Estimates, from a fitted model

# ML-estimated χ [eV]; ML-estimated Vickers hardness [GPa]; ML-estimated thermal conductivity k [W/(cm K)]; ML-estimated high-frequency dielectric constant; ML-estimated low-frequency dielectric constant
K0.8Rb0.2Cl = 0.52 0.118 0.030 2.21 4.83
SrSb = 2.57 1.99 0.018 8.9 13.3
Sn2ZnS5 = 4.55 2.36 0.017 6.6 13.3
SnH5CI3Br2 = 3.54 0.86 0.0068 4.00 7.0
Ti0.2537Si0.7612S2 = 4.37 2.18 0.028 5.2 10.6
AsLi2NaSe4 = 3.93 1.34 0.011 5.2 11.3
MgH4O3 = 1.21 2.58 0.10 2.40 6.8
Ga0.99La0.01N = 3.47 16.0 0.75 5.2 10.1
Ga3LiO5 = 3.94 8.1 0.09 3.19 8.8
AuO [Pm-3m] = 6.03 2.91 0.08 11.9 13.5
Ir2LaRb4Cl15 = 4.94 1.11 0.0061 3.24 6.0
Ag11Sb3O13 = 4.90 2.67 0.016 5.3 11.8
CsLa2Ag3Se5 = 2.64 1.35 0.0052 6.8 14.6
Na3ClBr4 = 3.24 0.379 0.009 2.98 7.2
Ba9B2Sb8 = 2.42 2.03 0.010 9.0 17.1
Na2KAs = 1.74 1.11 0.015 6.7 14.5